A fitted model's guesses for materials that may not exist (not simulated directly):

Q: What does ML-r2SCAN+U give for O20 V5 W3 in P-1?
A: The bulk modulus is 88 GPa.